Compound & Space group & Method & Elastic stiffness constant C33 [GPa] \\
\hline
Fe3 P2 S16 & P1 & ML-r²SCAN+U & 43 \\